formula & symmetry & case & theory & result \\
\hline
Ba$_{2}$Ge$_{6}$O$_{13}$ & C2/m, monoclinic & - & ML-GW (G0W0 from r2SCAN) & estimated energy band gap 5.2 eV \\
Mg3Ge2ZrN6 & C2/m & (20-1) surface, from the bulk band edges & ML-HSE & ionization potential 5.2 eV \\